Output of a DFT surrogate for real and hypothetical materials:

We ran ML-r²SCAN shifted to the HSE06 gap + SOC on BaSr2I6 (barium strontium iodide) (P1) and found that its energy at which direct absorption first reaches 10 per micrometre is 5.0 eV.
We ran ML-r²SCAN shifted to the HSE06 gap on KSb3O4Cl2 (Amm2) and found that its energy at which direct absorption first reaches 10 per micrometre is 4.2 eV.
When Ce4H8I4O2Te (Cmcm) is calculated with ML-r²SCAN+rVV10 shifted to the HSE06 gap, the energy at which direct absorption first reaches 10 per micrometre is 4.7 eV.
We ran ML-r²SCAN shifted to the HSE06 gap on Cs2RbPO4 (P21/m) and found that its energy at which direct absorption first reaches 10 per micrometre is 7.3 eV.
When Rb2H2IBr2Cl (R3m) is calculated with ML-r²SCAN+rVV10 shifted to the HSE06 gap, the energy at which direct absorption first reaches 10 per micrometre is 6.1 eV.
When In2Ru2O7 (indium ruthenium oxide) (P-1) is calculated with ML-r²SCAN shifted to the HSE06 gap, the energy at which direct absorption first reaches 10 per micrometre is 1.9 eV.
When CsCuS (C2/m) is calculated with ML-r²SCAN+rVV10 shifted to the HSE06 gap, the energy at which direct absorption first reaches 10 per micrometre is 3.4 eV.
We ran ML-r²SCAN+rVV10 shifted to the HSE06 gap on C2H8ClP5Br (P21) and found that its energy at which direct absorption first reaches 10 per micrometre is 4.2 eV.
When NaSrUSb3 (sodium strontium uranium antimonide) (C2/c) is calculated with ML-r²SCAN shifted to the HSE06 gap, the energy at which direct absorption first reaches 10 per micrometre is 1.2 eV.
When YAuSnTe3 (yttrium gold tin telluride) (Pnma) is calculated with ML-r²SCAN+rVV10 shifted to the HSE06 gap, the energy at which direct absorption first reaches 10 per micrometre is 1.7 eV.
We ran ML-r²SCAN shifted to the HSE06 gap on CsNa2Tl2CuF9 (C222) and found that its energy at which direct absorption first reaches 10 per micrometre is 4.0 eV.
We ran ML-r²SCAN+rVV10 shifted to the HSE06 gap on C16H14NPS2 (Pc) and found that its energy at which direct absorption first reaches 10 per micrometre is 4.1 eV.
When CsAcMnO3 (cesium actinium manganese oxide) (C2/m) is calculated with ML-r²SCAN shifted to the HSE06 gap, the energy at which direct absorption first reaches 10 per micrometre is 4.2 eV.
We ran ML-r²SCAN+rVV10 shifted to the HSE06 gap on Ba2OS (Pmn21) and found that its energy at which direct absorption first reaches 10 per micrometre is 4.0 eV.
When C17H16FCuTa3Te2 (P21) is calculated with ML-r²SCAN+rVV10 shifted to the HSE06 gap, the energy at which direct absorption first reaches 10 per micrometre is 2.2 eV.
When CsRb4GaO4 (cesium rubidium gallium oxide) (Pbca) is calculated with ML-r²SCAN shifted to the HSE06 gap, the energy at which direct absorption first reaches 10 per micrometre is 4.6 eV.